The numbers that follow are not calculations or measurements: all are machine-learned estimates of what the specified method would give. Some random noise has been added.

Density functional theory with ML-HSE06 puts the binding energy E_b (neutral pair from neutral constituents, isolated defects minus complex) for the complex formed by platinum substituting for tin and ruthenium at an interstitial site in tetragonal SnO at 1.88 eV.
The predicted minimum segregation energy (interface minus semiconductor interior, at the most favourable site) for interstitial hafnium at an interface site in the ZrH (relaxed from COD 1540981)/Si(110) stack (remark: an idealized interface), using ML-r2SCAN, is -3.1 eV.
If you need the pairing energy for neutral pair from neutral constituents (positive means attraction) for the Hf–Si complex ($\mathrm{Hf_{Al}}$–$\mathrm{Si_{O}}$) in corundum (aluminum(III) oxide), ML-HSE06 gives about 3.41 eV.
Result for In on Ga's site next to interstitial Cl in wurtzite GaN (P63mc), ML-HSE06 level, binding energy (positive if they attract) (between neutral defects): about 0.83 eV.
Our ML-HSE06 estimate of the binding energy (positive if they attract) (between neutral defects) for the (H_i–Li_i) defect complex in Ge is 0.8 eV.
Method: ML-r2SCAN; property: interface segregation energy (referenced to the dopant inside the semiconductor, negative if the best interface site attracts it); structure: the Mg_Si substitutional defect at the interface of Zn (hcp) on Si(111) (remark: an idealized interface); value: about -1.48 eV.
Result for a single Sn3SbV defect in α-germanium (remark: all defects neutral), ML-HSE06 level, overall binding energy: 2.99 eV.
